Properties predicted by machine learning for real and hypothetical materials (not first-principles results).

## Sc4C3(110) (I-43d) deposited on As2O5(110) (P212121)
ML-r²SCAN+rVV10 results
remark: this method failed a lab check
work of separation: 4.41 J/m²

## triclinic C6H8ClBO2 (P-1)
ML-r²SCAN+rVV10 results
energy of formation: -0.43 eV per atom

## monoclinic Gd2W2O9 (P21/c)
ML-r²SCAN+U results
mean electron mass: 4.6 electron masses

## cubic La2CuGa (Fm-3m)
ML-DFT-r2SCAN results
estimated band gap: 0.00 eV

## amorphous ZrO2 covered by Cr3Ir
ML-DFT-r2SCAN results
remark: a learned potential made the glass
unrelaxed work of separation: 3.12 J/m²

## orthorhombic Ca2InGa3Bi2 (Pmma)
ML-DFT-r2SCAN results
shear modulus: 17.1 GPa

## amorphous HfSiO4 covered by crystalline Mo3HfN4
ML-DFT-r2SCAN results
remark: a learned potential made the glass; this method failed a lab check
effective work function: 3.96 eV

## amorphous Al2O3 covered by crystalline Cu3W
ML-DFT-r2SCAN results
remark: a learned potential made the glass; this method failed a lab check
effective work function: 4.29 eV

## rhombohedral ZnBe4Te4Se (R3m)
ML-DFT-r2SCAN results
bulk modulus: 61 GPa

## Lu2O3(110) (Ia-3) deposited on Ta(110) (Im-3m)
ML-r²SCAN+rVV10 results
remark: this method failed a lab check
work of separation: 2.12 J/m²

## monoclinic Ti18BC15 (C2/m)
ML-DFT-r2SCAN results
bulk modulus: 226 GPa

## rhombohedral V3Te2 (01-15) (R-3m)
an ML model of the study of adsorption in HSE06+D4 (starting from r²SCAN's structures) results
adsorption energy of CO by HSE06+D4: -1.47 eV

## SrLaFeNiGe4 (P-3m1), (0001) surface
ML-DFT-r2SCAN results
surface energy: 1.05 J/m²

## monoclinic AuZn2GaS4 (010) (Cm)
ML-DFT-r2SCAN results
ionization potential: 5.68 eV

## orthorhombic K4Hg11GeAu3 (011) (Immm)
ML-RPBE results
adsorption energy of OH by RPBE: -0.06 eV

## YSc3Se6 (P21/m), N on Se's site, in the growth that favours it most
ML-r²SCAN with HSE06 band edges results
remark: further charges may be stable
formation energy with Fermi level in mid gap: 1.30 eV

## amorphous SiO2/HfO2 with an oxide layer of 75% Sn and 25% Gd
ML-DFT-r2SCAN results
remark: a learned potential made the glass; this method failed a lab check; the HfO2 is largely crystalline
threshold shift: -0.120 V

## Yb(100) (Fm-3m) deposited on Tl(10-11) (P63/mmc)
ML-r²SCAN+rVV10 results
remark: this method failed a lab check
work of separation: 1.56 J/m²

## triclinic MnGaV2O8 (P-1)
ML-DFT-HSE06 results
electronic permittivity: 4.86

## tetragonal RhPrO3 (P4mm)
ML-DFT-r2SCAN results
shear modulus: 68 GPa

## melt-quenched amorphous Ge0.08Se0.35S0.57
ML-r²SCAN+rVV10 results
remark: a learned potential made the glass
Young's modulus: 10.6 GPa

## orthorhombic MgPdPt2O6 (Cmmm)
ML-DFT-HSE06 results
electronic permittivity: 6.79

## monoclinic Hf2Ti7VN10 (101) (Pm)
ML-DFT-r2SCAN results
surface energy: 1.64 J/m²

## monoclinic Ge2ON2 (Cc)
ML-DFT-r2SCAN results
bulk modulus: 89 GPa